Machine-learning estimates, not calculations

ML-predicted r2SCAN+rVV10 run on A15 W(111)/α-Ga(111) interface finished: work of separation W_sep = 4.21 J m-2
ML-predicted r2SCAN+rVV10 run on half-Heusler LiAlSi(110)/tetragonal GeO₂(110) interface finished: work of separation W_sep = 1.31 J m-2
ML-predicted r2SCAN+rVV10 run on B2 SmRh(110)/monoclinic Nb₆C₅(111̄) interface finished: work of separation W_sep = 3.07 J m-2
ML-predicted r2SCAN+rVV10 run on γ-Ni(111)/rhombohedral YI₃(0001) interface (remark: this method failed a lab check: work of separation) finished: work of separation W_sep = 0.52 J m-2
ML-predicted r2SCAN+rVV10 run on I4/mmm Na2HgO2(110) on P-4m2 HgCdTe2(100) [zincblende (110)] finished: work of separation W_sep = 0.42 J m-2
ML-predicted r2SCAN+rVV10 run on Fm-3m LaH2(111) on I4/mmm Pt2Si(112) finished: work of separation W_sep = 2.62 J m-2
ML-predicted r2SCAN+rVV10 run on B2 TbZn(110)/tetragonal Ba₃In₂O₆(001) interface (remark: this method failed a lab check: work of separation) finished: work of separation W_sep = 1.79 J m-2
ML-predicted r2SCAN+rVV10 run on cubic KZnF₃(110)/SiO₂(100) (I4̄2d) interface finished: work of separation W_sep = 2.06 J m-2
ML-predicted r2SCAN+rVV10 run on rhombohedral B₁₃C₂(0001)/tetragonal TiAl₃(112) interface finished: work of separation W_sep = 3.91 J m-2
ML-predicted r2SCAN+rVV10 run on NiAl(110) on In2O3(11−20) (corundum structure) (remark: this method failed a lab check: a work of adhesion's change between two substrates) finished: work of separation W_sep = 1.91 J m-2
ML-predicted r2SCAN+rVV10 run on orthorhombic Rh₂S₃(010)/cubic CdSe(110) interface finished: work of separation W_sep = 0.89 J m-2
ML-predicted r2SCAN+rVV10 run on P42/mnm V8N(100) on P3121 Te(10-10) (remark: this method failed a lab check: work of separation) finished: work of separation W_sep = 3.21 J m-2
ML-predicted r2SCAN+rVV10 run on body-centered cubic Ta(100)/orthorhombic ZrGeTe₄(010) interface (remark: this method failed a lab check: work of separation) finished: work of separation W_sep = 2.53 J m-2
ML-predicted r2SCAN+rVV10 run on cubic BaZrO₃(100)/cuprite Cu₂O(110) interface finished: work of separation W_sep = 1.66 J m-2
ML-predicted r2SCAN+rVV10 run on Pm-3m NbIr3(110) on Pbam Y4C5(010) finished: work of separation W_sep = 4.22 J m-2
ML-predicted r2SCAN+rVV10 run on FeB-type ZrGe(001)/orthorhombic RbO(001) interface (remark: this method failed a lab check: work of separation) finished: work of separation W_sep = 0.33 J m-2